Output of a DFT surrogate for real and hypothetical materials (not calculations)

[ML-r2SCAN+rVV10 with HSE06 band edges] VN(100) (Fm-3m) on top of CaTe(100) (Fm-3m) (remark: this method failed a lab check): electron barrier = 0.9 eV
[ML-r2SCAN with HSE06's shift] Hf-Al-O-N glass (cation ratio Hf:Al = 55:45, N/(N+O) = 0.25) (remark: a learned potential made the glass; this method failed a lab check): estimated Tauc gap = 4.1 eV
[ML-r²SCAN] Y2SrBaS5 in No. 62, (010) facet: ionization potential = 5.0 eV
[ML-r²SCAN] Co2PrB2 in No. 119: bulk modulus = 153 GPa
[ML-HSE06 + SOC] In0.0625Ga0.9375N/In0.4375Al0.125Ga0.4375P heterojunction grown on GaAs(001) (remark: this method failed a lab check): electron barrier from the first layer into the second = 0.3 eV
[ML-r2SCAN with HSE06 band edges] YB3O6 in Ibam, Be on B's site (remark: further charges may be stable): transition level above valence band (0/-1) = 1.4 eV
[ML-r2SCAN+rVV10 with HSE06 band edges] RuAl(110) on MgSiN2(100) (β-NaFeO2 structure): electron barrier = 3.2 eV
[ML-r2SCAN with HSE06 band edges] ordered Al0.5In0.5As0.25P0.75 in No. 2, beryllium substituting for aluminum (remark: further charges may be stable): transition level above valence band (0/-1) = 0.1 eV